Surrogate-model predictions

IrO2(100)/AgInO2(01-12) by ML-predicted r²SCAN+rVV10 (remark: this method failed a lab check: work of separation) -> work of separation 2.2 J/m²
P6/mmm TaB2(10-11) on Fm-3m Co(110) by ML-predicted r²SCAN+rVV10 -> work of separation 3.6 J/m²
α-W(111)/Hf5Si3(0001) by ML-predicted r²SCAN+rVV10 -> work of separation 5.7 J/m²
R-3c Ti2O3(0001) on P-3m1 Co2AlSi2(0001) by ML-predicted r²SCAN+rVV10 -> work of separation 2.1 J/m²
NbSe2(0001)/NiAs(10-11) by ML-predicted r²SCAN+rVV10 -> work of separation 1.2 J/m²
ScRh3(110)/CdTe(110) by ML-predicted r²SCAN+rVV10 (remark: this method failed a lab check: work of separation) -> work of separation 2.1 J/m²
NbGe2(10-10)/Pt(111) by ML-predicted r²SCAN+rVV10 -> work of separation 4 J/m²
Fm-3m Cu(100) on I-42d ZnGeAs2(100) by ML-predicted r²SCAN+rVV10 (remark: this method failed a lab check: work of separation) -> work of separation 1.9 J/m²